Estimates, from a fitted model

# ML-estimated refraction index; ML-estimated formation enthalpy per atom [eV/atom]
As2Te3O12 1.96 -1.2
ZrSr5Si3Ge2O17 1.74 -3.2
AlZrTaO6 (P4_2/mnm) 2.10 -3.4
Cu2Na2Se3O12 1.72 -1.1
Ho2PrSbO7 1.99 -3.3
Cs2TeWPb2O7 2.12 -1.7
BaSb2Te4 4.60 -0.62
Cs2W7O22 2.26 -2.2